These calculated values have been blurred a little, so none is exact.

According to approximate r²SCAN, the unrelaxed W_ad for the interface between Zr3Hf and amorphous ZrO2 (remark: a learned potential made the glass) equals about 4.27 J/m².
The approximate r²SCAN unrelaxed W_ad for largely disordered MgZn on amorphous Al2O3 (remark: a learned potential made the glass) is about 2.6 J/m².
The short answer is that the approximate r²SCAN unrelaxed W_ad for the interface between Zn and amorphous SiO2 (remark: a learned potential made the glass) is 0.29 J/m².
For the interface between Be3W and amorphous HfO2 (remark: a learned potential made the glass), the unrelaxed W_ad at the approximate r²SCAN level of theory is 3.49 J/m².
For the work per unit area to rigidly separate the interface of monolayer PtSe2 on Cu(110), approximate r2SCAN+rVV10 yields 1.76 J/m².
For SnSe monolayer/Re(0001) (remark: the sheet didn't stay whole), the work per unit area to rigidly separate the interface at the approximate r2SCAN+rVV10 level of theory is about 3.60 J/m².
The approximate r²SCAN unrelaxed W_ad for the interface between crystalline NbTiC2 and amorphous Al2O3, with 7 O/nm² at the interface (remark: a learned potential made the glass) is 2.16 J/m².
The unrelaxed W_ad for the interface between Zr3W and amorphous HfO2 (remark: a learned potential made the glass), according to approximate r²SCAN, is 3.5 J/m².
Method: approximate r2SCAN+rVV10; property: work per unit area to rigidly separate the interface; structure: PtSe2 monolayer/As(01-12); value: 0.92 J/m².
In the case of MoSe2 monolayer/CuZn(110), the work per unit area to rigidly separate the interface from approximate r2SCAN+rVV10 is about 0.3 J/m².
Property: work per unit area to rigidly separate the interface; system: BiOCl monolayer/Ag(110); approximate r2SCAN+rVV10 value: 0.52 J/m².
The work per unit area to rigidly separate the interface obtained with approximate r2SCAN+rVV10 for monolayer PtTe2 on TiTe2 is 0.05 J/m².
Entry for crystalline MoTiN2 on amorphous ZrO2 with 7 O/nm² between them (remark: a learned potential made the glass): approximate r²SCAN unrelaxed W_ad = 4.31 J/m².
Evaluating the unrelaxed W_ad for the interface between largely disordered Rh3Y and amorphous ZrO2, with 7 O/nm² at the interface (remark: a learned potential made the glass) with approximate r²SCAN gives about 4.16 J/m².
Modelling the interface between CdMo and amorphous HfO2 (remark: a learned potential made the glass) with approximate r²SCAN, one finds that the unrelaxed W_ad is about 0.9 J/m².
